a-Si₁₈.₇Y₁₃.₆La₆.₆O₄₇.₆N₁₃.₄ was studied in ML-r2SCAN (remark: a learned potential made the glass), where its formation energy per atom equals -2.95 eV atom⁻¹. Within ML-HSE06 + spin-orbit coupling, the GaP/In$_{0.6875}$Al$_{0.3125}$As$_{0.1875}$Sb$_{0.8125}$ interface, coherently strained to (001)-oriented InP (remark: this method failed a lab check) is found to have a conduction-band edge of In$_{0.6875}$Al$_{0.3125}$As$_{0.1875}$Sb$_{0.8125}$ above that of GaP of 0.33 eV. CdGa$_2$SeS$_3$ [P1, #1] was studied in an ML model of an optimally tuned hybrid with spin-orbit coupling, where its estimated energy band gap equals 3.46 eV. Within ML-r2SCAN, a film of largely disordered Zr$_3$Rh on a-HfSiO$_4$, with 2 O/nm² at the interface (remark: a learned potential made the glass; this method failed a lab check) is found to have an effective gate work function φ$_m$,eff of 3.90 eV. NbO$_2$(100)/SrCu$_2$O$_2$(100) was studied in ML-r2SCAN+rVV10 (remark: this method failed a lab check), where its ideal work of separation equals 1.19 J/m2. Y$_4$Cu$_3$Bi$_8$ [P$\bar{4}$m2, #115] was studied in ML-r2SCAN+rVV10, where its plasma energy ħω_p equals 4.73 eV. Within ML-r2SCAN+rVV10, Cd2SbP2I [C2/c] (remark: without LO-TO splitting) is found to have a maximum zone-center phonon frequency (no LO-TO splitting) of 384 cm-1. The Cd_Sr–Sr_Cd double antisite in Cd$_4$SrS$_5$ [R3m, #160] (charge: 0) was studied in ML-r2SCAN, where its formation energy of a close antisite pair equals -0.02 eV. Tl$_2$SrMnBr$_6$ [R$\bar{3}$, #148] was studied in ML-r2SCAN+U+rVV10, where its average electron effective mass equals 0.81 m₀. Within ML-r2SCAN with HSE06 band edges, a Pd$_2$Si contact on Ga$_2$AsSb(110) (remark: this method failed a lab check) is found to have an n-type SBH of 0.14 eV. Within ML-r2SCAN, La$_4$Ir$_3$ [I$\bar{4}$3d, #220] is found to have a formation energy per atom of -0.75 eV atom⁻¹. Within ML-r2SCAN+U, Ba$_3$CuSb$_2$O$_9$ [Cc, #9] is found to have a hole effective mass of 3.4 m₀. Within ML-HSE06, N vacancy in Sr2BeBN3 [P4/mmm] (remark: further charges may be stable) is found to have a trap level E$_t$ − E$_v$ (+/0) of 2.02 eV. Within ML-r2SCAN with HSE06's shift, amorphous 17Ta$_2$O$_5$·33.9HfO$_2$·32.7ZnO·16.4SiO$_2$ (remark: a learned potential made the glass; this method failed a lab check) is found to have an estimated Tauc optical gap of 4.97 eV. Within an ML model of a learned potential, a-Ge$_{26}$Si$_9$Sb$_{24}$Te$_{36}$Se$_5$ is found to have a ρ$_{mass}$ of 5.24 g cm⁻³. Within ML-r2SCAN, a film of crystalline TiAlN$_2$ on a-HfO$_2$, with 7 O/nm² at the interface (remark: a learned potential made the glass) is found to have an unrelaxed W$_{ad}$ of 5.05 J/m2.